Estimated by a model fitted to DFT

ML-predicted r2SCAN+rVV10 run on P63/mmc Be(0001) on Pnma ZrPtGe(100) finished: work of separation per unit area = 3.47 J/m^2
ML-predicted r2SCAN+rVV10 run on Im-3m Cr(111) on P-3m1 Sb2Te(0001) finished: work of separation per unit area = 2.44 J/m^2
ML-predicted r2SCAN+rVV10 run on Pm-3m NdB6(111) on Pm-3m ScPd3(111) finished: work of separation per unit area = 3.33 J/m^2
ML-predicted r2SCAN+rVV10 run on W₂C(101)/AcH₂(111) finished: work of separation per unit area = 2.58 J/m^2
ML-predicted r2SCAN+rVV10 run on cubic TaN(100)/GeSe(001) (remark: this method failed a lab check: work of separation) finished: work of separation per unit area = 0.89 J/m^2
ML-predicted r2SCAN+rVV10 run on YGe₃(010)/Ag₂SO₄(011) (remark: this method failed a lab check: work of separation) finished: work of separation per unit area = 2.13 J/m^2
ML-predicted r2SCAN+rVV10 run on Xe(110)/monoclinic Al₂O₃(100) finished: work of separation per unit area = 0.15 J/m^2
ML-predicted r2SCAN+rVV10 run on P21/m ZrSe3(001) on Pnma BaCO3(101) finished: work of separation per unit area = 0.27 J/m^2
ML-predicted r2SCAN+rVV10 run on CoGa(110)/Si₂CN₄(100) (remark: this method failed a lab check: work of separation) finished: work of separation per unit area = 1.19 J/m^2
ML-predicted r2SCAN+rVV10 run on LaCuO₃(011̄2)/Ga₂AsP(001) [zincblende (100)] (remark: this method failed a lab check: work of separation) finished: work of separation per unit area = 3.12 J/m^2
ML-predicted r2SCAN+rVV10 run on LaGa₂(0001)/TiSe₂(0001) finished: work of separation per unit area = 2.26 J/m^2
ML-predicted r2SCAN+rVV10 run on P-31c Ti6O(0001) on Fm-3m Al(111) finished: work of separation per unit area = 3.66 J/m^2
ML-predicted r2SCAN+rVV10 run on P-6m2 TaN(10-10) on R3m InSe(0001) (remark: this method failed a lab check: work of separation) finished: work of separation per unit area = 0.32 J/m^2
ML-predicted r2SCAN+rVV10 run on TaTe₄(110)/Hf₃Ge₂(100) finished: work of separation per unit area = 2.01 J/m^2
ML-predicted r2SCAN+rVV10 run on Ag(111)/tetragonal GeO₂(100) (remark: this method failed a lab check: work of separation) finished: work of separation per unit area = 0.66 J/m^2
ML-predicted r2SCAN+rVV10 run on TiAlN₂(001) [rock salt (100)]/CaAg(001) finished: work of separation per unit area = 1.23 J/m^2
ML-predicted r2SCAN+rVV10 run on Cu₃Au(111)–CuAl2-structured Ta₂B(101) interface (remark: this method has passed no lab check, and failed one on pairs that react) finished: interface separation energy = 3.98 J/m^2
ML-predicted r2SCAN+rVV10 run on Hf₂Te(100)/AcH₂(111) finished: work of separation per unit area = 1.32 J/m^2
ML-predicted r2SCAN+rVV10 run on TiN(100)/ScPt₃(110) finished: work of separation per unit area = 2.56 J/m^2
ML-predicted r2SCAN+rVV10 run on R-3m RbHoO2(10-11) on P-3m1 La2O3(0001) finished: work of separation per unit area = 0.82 J/m^2
ML-predicted r2SCAN+rVV10 run on Ni₃N(112̄1)/NbGa₃(101) finished: work of separation per unit area = 3.56 J/m^2
ML-predicted r2SCAN+rVV10 run on Mo(100)/Co₂B(101) finished: work of separation per unit area = 5.17 J/m^2
ML-predicted r2SCAN+rVV10 run on Ca₅P₃O₁₂F(112̄0)/KDyS₂(0001) finished: work of separation per unit area = 0.72 J/m^2
ML-predicted r2SCAN+rVV10 run on I-42m Cu2CdSiTe4(110) on P3121 Te(10-10) finished: work of separation per unit area = 0.41 J/m^2
ML-predicted r2SCAN+rVV10 run on C2/m NbTe2(20-1) on Cmm2 V2MoO8(010) (remark: this method failed a lab check: work of separation) finished: work of separation per unit area = 0.4 J/m^2
ML-predicted r2SCAN+rVV10 run on ZrSi₂(001)/cubic ZnS(100) (remark: this method failed a lab check: work of separation) finished: work of separation per unit area = 1.17 J/m^2
ML-predicted r2SCAN+rVV10 run on Al(111)/LaBO₃(100) (remark: this method failed a lab check: work of separation) finished: work of separation per unit area = 0.9 J/m^2
ML-predicted r2SCAN+rVV10 run on R-3m HgIn(01-12) on R-3m RbDyO2(10-14) (remark: this method failed a lab check: work of separation) finished: work of separation per unit area = 0.65 J/m^2
ML-predicted r2SCAN+rVV10 run on SrMg(100)/KPrS₂(101̄4) (remark: this method failed a lab check: work of separation) finished: work of separation per unit area = 0.84 J/m^2
ML-predicted r2SCAN+rVV10 run on ZrTe₂(0001)/Al(110) finished: work of separation per unit area = 0.59 J/m^2
ML-predicted r2SCAN+rVV10 run on P63/m Nb3S4(10-10) on Fm-3m TaC(100) finished: work of separation per unit area = 1.81 J/m^2
ML-predicted r2SCAN+rVV10 run on Fm-3m Co2FeAl(100) on I4/mcm Mo2B(211) finished: work of separation per unit area = 4.53 J/m^2